Properties predicted by machine learning for known or invented materials (not first-principles results)

[ML-r2SCAN+rVV10 with HSE06 band edges] Ag (111) deposited on BaSb₂O₆ (112̄0) (remark: this method failed a lab check): hole injection barrier = 3.4 eV